| Formula | Method | Remark | Formation energy per atom [eV per atom] |
|---|---|---|---|
| glassy La$_{0.58}$Al$_{0.42}$O$_{1.091}$N$_{0.273}$ | ML-r2SCAN+rVV10 | a learned potential made the glass | -3.07 |
| amorphous Fe61B29Ta10 | ML-DFT (r2SCAN) | a learned potential made the glass | -0.03 |
| glassy Ge$_7$Te$_{93}$ | ML-r2SCAN+rVV10 | a learned potential made the glass | 0.12 |
| amorphous Ta37Si29Ca20B14 oxide | ML-r2SCAN+rVV10 | a learned potential made the glass | -3.02 |
| glassy In$_{48}$H$_{47}$Ni$_5$ (density 2.000 g/cm³) | ML-r2SCAN+rVV10 | a learned potential made the glass | 0.02 |
| amorphous C30Si27N25B18 at 2.381 g/cm³ | ML-r2SCAN+rVV10 | a learned potential made the glass | -0.20 |
| glassy 45.1WO$_3$-45.1ZrO$_2$-9.9Nb$_2$O$_5$ (mol%) | ML-r2SCAN+rVV10 | a learned potential made the glass | -2.83 |
| glassy 62.4GeO$_2$-30.1PbO-7.5Al$_2$O$_3$ (mol%) | ML-r2SCAN+rVV10 | a learned potential made the glass | -1.87 |
| amorphous Al52Sr48 oxide | ML-r2SCAN+rVV10 | a learned potential made the glass | -3.25 |
| amorphous La34Sb57Te9 | ML-r2SCAN+rVV10 | a learned potential made the glass | -0.81 |
| glassy Sb$_{47}$Te$_{28}$S$_{25}$ | ML-r2SCAN+rVV10 | a learned potential made the glass | -0.06 |
| amorphous Te79Pb21 oxide | ML-r2SCAN+rVV10 | a learned potential made the glass | -1.13 |
| glassy 63.3Al$_2$O$_3$-33.3HfO$_2$-3.3La$_2$O$_3$ (mol%) | ML-r2SCAN+rVV10 | a learned potential made the glass | -3.37 |
| amorphous Zn59In23Si13Se5 oxide | ML-r2SCAN+rVV10 | a learned potential made the glass | -1.88 |
| amorphous Al53Ca40Ge7 oxide | ML-r2SCAN+rVV10 | a learned potential made the glass | -3.15 |
| amorphous Ba78Zr12La10 oxide | ML-r2SCAN+rVV10 | a learned potential made the glass | -3.08 |
| melt-quenched amorphous Co$_{50}$B$_{31}$Y$_{16}$Si$_3$ | ML-DFT (r2SCAN) | a learned potential made the glass | -0.17 |
| amorphous Ti79Ag12Pb9 oxide | ML-r2SCAN+rVV10 | a learned potential made the glass | -3.01 |
| glassy 57HfO$_2$-31SiO$_2$-12ZrO$_2$ (mol%) | ML-r2SCAN+rVV10 | a learned potential made the glass | -3.46 |
| glassy As$_7$Se$_{74}$Te$_{19}$ | ML-r2SCAN+rVV10 | a learned potential made the glass | 0.09 |
| glassy 60.7SiO$_2$-19Sc$_2$O$_3$-20.2GeO$_2$ (mol%) | ML-r2SCAN+rVV10 | a learned potential made the glass | -2.97 |
| glassy B$_{39}$C$_{61}$ (density 1.868 g/cm³) | ML-r2SCAN+rVV10 | a learned potential made the glass | 0.46 |
| amorphous B60C35Si5 at 2.781 g/cm³ | ML-r2SCAN+rVV10 | a learned potential made the glass | 0.31 |
| glassy Si$_{58}$N$_{22}$H$_{20}$ (density 2.366 g/cm³) | ML-r2SCAN+rVV10 | a learned potential made the glass | -0.25 |